Learned estimates of DFT results for materials that may not exist:

According to ML-r2SCAN+U+rVV10, Bi₃CuO₅(011) (No. 11) has an ionisation energy of 4.4 eV.

According to ML-r²SCAN, K₄BaGe₄P₂O₁₆ (No. 5) has an ε_inf of 2.6.

According to ML-r2SCAN+rVV10, Y₃ScC₂S₂ (No. 156) has a CBM effective mass of 0.3 m_e.

At the ML-r2SCAN+rVV10 level, RuSb₂ (010)/hexagonal CdSe (0001)A (remark: this method failed a lab check) shows a work of separation W_sep of 0.7 J m⁻².